Machine-learning estimates, not calculations

estimated r2SCAN+rVV10 run on film of AlB2-type YSi2 (11-20) on Rb2PtCl6 (111) (remark: this method failed a lab check: work of separation) finished: work of separation = 0.58 J/m²
estimated r2SCAN+rVV10 run on film of Nb3Al2C (100) on SiO2 (001) (I-42d) (remark: this method failed a lab check: work of separation) finished: work of separation = 2.71 J/m²
estimated r2SCAN+rVV10 run on film of PtO2 (100) on RbAu (110) finished: work of separation = 1.44 J/m²
estimated r2SCAN+rVV10 run on film of TmTl (110) on Al (100) finished: work of separation = 1.88 J/m²
estimated r2SCAN+rVV10 run on Cmcm VB(001) on P21 Te2O5(100) (remark: this method failed a lab check: work of separation) finished: work of separation = 3.31 J/m²
estimated r2SCAN+rVV10 run on F-43m TiNiSn(110) on F-43m TaRuSb(110) finished: work of separation = 4.4 J/m²
estimated r2SCAN+rVV10 run on Pnnm Pd2B(101) on P63/mmc Mg(0001) finished: work of separation = 2.69 J/m²
estimated r2SCAN+rVV10 run on film of CeO2 (111) on Bi2O2Se (112) finished: work of separation = 0.65 J/m²
estimated r2SCAN+rVV10 run on film of V (110) on Ga (001) finished: work of separation = 3.51 J/m²
estimated r2SCAN+rVV10 run on interface between Cu3Au (111) and C54-structured TiSi2 (111) (remark: this method has passed no lab check, and failed one on pairs that react) finished: work of separation = 2.56 J/m²
estimated r2SCAN+rVV10 run on Pn-3m Cu2O(111) on R-3m Bi2Te3(0001) finished: work of separation = 0.62 J/m²
estimated r2SCAN+rVV10 run on film of Pd2B (010) on SnF4 (001) (remark: this method failed a lab check: work of separation) finished: work of separation = 0.54 J/m²
estimated r2SCAN+rVV10 run on film of monoclinic Al2O3 (100) on Cu2CdSnS4 (001) finished: work of separation = 0.4 J/m²
estimated r2SCAN+rVV10 run on P6/mmm LaGa2(10-12) on Pm-3m VTc(110) finished: work of separation = 3.28 J/m²
estimated r2SCAN+rVV10 run on film of MoP2 (010) on FeAs2 (001) (remark: this method failed a lab check: work of separation) finished: work of separation = 2.04 J/m²
estimated r2SCAN+rVV10 run on P63/mmc Zn(10-10) on P-3m1 ZrS2(0001) (remark: this method failed a lab check: work of separation) finished: work of separation = 0.47 J/m²
estimated r2SCAN+rVV10 run on Fm-3m NbN(100) on Ima2 Ba2In2O5(100) (remark: this method failed a lab check: work of separation) finished: work of separation = 2.44 J/m²
estimated r2SCAN+rVV10 run on Pm-3m NbIr3(100) on F-43m ScPdSb(100) (remark: this method failed a lab check: work of separation) finished: work of separation = 3.52 J/m²
estimated r2SCAN+rVV10 run on film of TaB (111) on SrBi2O4 (100) (remark: this method failed a lab check: work of separation) finished: work of separation = 1.14 J/m²
estimated r2SCAN+rVV10 run on Pm-3m FeRh(110) on P-3m1 Mg3Nb6O11(01-12) (remark: this method failed a lab check: work of separation) finished: work of separation = 2.63 J/m²
estimated r2SCAN+rVV10 run on film of Fe2B (211) on NbTe2 (20-1) finished: work of separation = 1.13 J/m²
estimated r2SCAN+rVV10 run on Pnnm Pd2B(010) on P63mc ZnO(11-20) (remark: this method failed a lab check: work of separation) finished: work of separation = 1.34 J/m²
estimated r2SCAN+rVV10 run on Fe(110) on Si-ended Mo5Si3(110) (W5Si3 structure) (remark: this method has passed no lab check, and failed one on pairs that react) finished: work of separation = 4.54 J/m²
estimated r2SCAN+rVV10 run on film of TaAs (001) on Hf3Si2 (110) finished: work of separation = 4.32 J/m²
estimated r2SCAN+rVV10 run on film of Sm (0001) on TmTl (100) finished: work of separation = 2.26 J/m²
estimated r2SCAN+rVV10 run on film of WC (11-20) on hexagonal La (0001) finished: work of separation = 3.34 J/m²
estimated r2SCAN+rVV10 run on F-43m GaP(110) on P-43m Cu3VSe4(110) finished: work of separation = 0.9 J/m²
estimated r2SCAN+rVV10 run on Os(0001) on MgCO3(10−14) (calcite structure) (remark: this method failed a lab check: a work of adhesion's change between two substrates) finished: work of separation = 0.65 J/m²
estimated r2SCAN+rVV10 run on film of Ti (10-11) on MnIr (110) finished: work of separation = 5.1 J/m²
estimated r2SCAN+rVV10 run on film of MoP2 (111) on tetragonal YSi2 (001) finished: work of separation = 1.93 J/m²
estimated r2SCAN+rVV10 run on film of Ta (111) on ZrB12 (111) finished: work of separation = 5.72 J/m²
estimated r2SCAN+rVV10 run on film of BaAg5 (11-21) on Pb (100) finished: work of separation = 1.25 J/m²